Crystal; Method; Remark; Work of separation [J/m²]
Sn(100) in contact with diamond-structured C(001); ML-r²SCAN+rVV10; this method failed a lab check; 2.13